ML-r2SCAN gives the (10-1) facet of La-Pt-Cu compound La4Pt3Cu (Pm, monoclinic) a work function Φ of 2.69 eV.
ML-r2SCAN+rVV10 predicts that a cubic Na(110)/cubic KBr(110) junction (remark: this method failed a lab check) has a work of separation (WoS) of 0.21 J/m².
ML-r2SCAN+rVV10 with HSE06 band edges predicts that the LiYF4(112)/TiAl(101) interface has a φBn of 3.41 eV.
ML-r2SCAN gives molybdenum technetium carbide (MoTc2C2) (P6_3/mmc, hexagonal) a bulk modulus B of 361 GPa.
ML-HSE06+SOC predicts that the AlxGa1−xP (x = 0.6875)/In0.5Al0.5As0.9375Sb0.0625 interface grown on In0.8125Ga0.1875P(001) (remark: this method failed a lab check) has a conduction band offset Ec(second layer) − Ec(first layer) of 0.19 eV.
ML-HSE06 gives CaCl2·2H2O (C2/m, monoclinic) an estimated Eg of 6.91 eV.
ML-r2SCAN+rVV10 gives zinc aluminum antimonide (Zn3AlSb3) (R3m, rhombohedral) an estimated Eg of 0.00 eV.
ML-r2SCAN+rVV10 predicts that the (012) facet of barium lithium oxide (BaLi2O4) (Fmmm, orthorhombic) has an E_vac − E_VBM of 3.89 eV.
ML-r2SCAN+rVV10 predicts that amorphous Si0.5B0.36Ta0.14O1.89 (remark: a learned potential made the glass) has an elastic modulus (E) of 49.8 GPa.
ML-r2SCAN predicts that the (02-1) facet of copper technetium oxide (CuTcO4) (P-1, triclinic) has an E_vac − E_VBM of 6.42 eV.
an ML model of a learned potential predicts that amorphous Sb0.68As0.19Ge0.13 has a density ρ of 5.65 g/cm3.
an ML model of a dielectric-dependent hybrid+SOC predicts that the SrZrO3/Ba0.5Pb0.5Zr0.75Ge0.25O3 interface grown on SrTiO3(001) (remark: this method failed a lab check) has a conduction band offset Ec(second layer) − Ec(first layer) of -0.66 eV.